Estimates for ideal, clean interfaces

{"compound": "ScNi2 (100) (Fd-3m)/lithium hexafluorozirconate (10-10) (P-31m) interface", "method": "estimated r²SCAN+rVV10", "remark": "this method failed a lab check: work of separation", "work per unit area to separate the interface into two free surfaces [J/m²]": 1.16}
{"compound": "P-3m1 Zr5Te6(10-11) on I-42d ZnSnAs2(110)", "method": "estimated r²SCAN+rVV10", "remark": "this method failed a lab check: work of separation", "work per unit area to separate the interface into two free surfaces [J/m²]": 0.84}
{"compound": "NbPd3 (101) (I4/mmm)/Fe3Al2Si4 (001) (Cmcm) interface", "method": "estimated r²SCAN+rVV10", "work per unit area to separate the interface into two free surfaces [J/m²]": 5.07}
{"compound": "lanthanum (0001) (P6_3/mmc)/InGaP2 (112) (P-4m2) [zincblende (110)] interface", "method": "estimated r²SCAN+rVV10", "remark": "this method failed a lab check: work of separation", "work per unit area to separate the interface into two free surfaces [J/m²]": 2.29}